Estimates, from a fitted model

Does anyone have the ML-estimated temperature of fusion of Bi(SbF6)F2 (P2_1/m, No. 11) handy?
It's 622 K.